Provenance: each value below was estimated by a machine-learned model emulating the named method, and none was calculated or measured. Some random noise has been added.

The short answer is that the ML-HSE06 binding energy (cost of moving the two defects far apart, all species neutral) for a complex of F on the N sublattice and the N monovacancy at nearest-neighbour separation in BN (P63/mmc) is about 4.3 eV.
At the ML-HSE06 level, the defect-pair binding energy for the La vacancy immediately neighbouring Zr substituting for La in rhombohedral LaAlO3 (remark: all defects neutral) is about 3.54 eV.
For a system consisting of one N atom in place of a host O atom paired with one Au atom in an interstitial position at nearest-neighbour distance in cuprite Cu2O, the ML-HSE06 defect-pair binding energy (all species neutral, positive for attraction) is 0.9 eV.
We report the ML-HSE06 defect-pair binding energy for the Mo interstitial captured by a vacant O site in hafnon, HfSiO4 (remark: all defects neutral) as 3.1 eV.
Modelling the Li-on-Ti substitution and N at a site normally held by O in adjacent positions in the anatase TiO2 lattice with ML-HSE06, one finds that the complex binding energy (sum of the two neutral formation energies minus that of the neutral pair) is 0.5 eV.
Modelling the Cr_i defect captured by the Ga vacancy in zinc-blende GaP with ML-HSE06, one finds that the pairing energy (isolated neutral defects minus neutral pair, positive if bound) is 5.07 eV.
Here the defect-defect binding energy for one Sb atom in place of a host C atom and substitutional Ga on the C site side by side in diamond (remark: all defects neutral) is given by ML-HSE06 as about 2.36 eV.
For reference, the ML-HSE06 pair binding energy (neutral charge states, negative if unbound) for the Mn_i defect immediately neighbouring a single Ta atom replacing Cu in Cu2O is 2.82 eV.
Method: ML-HSE06; property: neutral-pair binding energy; structure: Cr substituting for Hf and interstitial Pt side by side in Hf0.5Zr0.5O2 in hafnia's polar orthorhombic form, with Hf and Zr in alternate (001) planes; value: 5.00 eV.
Within the ML-HSE06 approximation, the neutral complex binding energy for wurtzite ZnO containing one Ti atom in an interstitial position and the Sc interstitial as nearest neighbours takes the value 0.2 eV.
Checked the ML-HSE06 complex binding energy (sum of the two neutral formation energies minus that of the neutral pair) for substitutional Re on the Si site with the As_C substitutional defect as its nearest neighbour in 3C-SiC and got 1.74 eV.
Estimated pair stabilization energy (energy saved by combining two neutral defects into a neutral complex) for Si on the C sublattice and Nb on a host lattice site side by side in diamond (ML-HSE06): about -1.5 eV.
Density functional theory with ML-HSE06 puts the pair binding energy for monolayer WSe2 containing substitutional Cl on the Se site and the Cr_W substitutional defect as nearest neighbours (remark: all defects neutral) at 1.4 eV.
For Te on the O sublattice immediately neighbouring B on the Zr sublattice in ZrO2 (P21/c) (remark: all defects neutral), the ML-HSE06 pair binding energy is about 3.2 eV.
The ML-HSE06 value of the complex binding energy (sum of the two neutral formation energies minus that of the neutral pair) for interstitial Cu as a nearest neighbour of a single N interstitial in SiO2 is 4.53 eV.
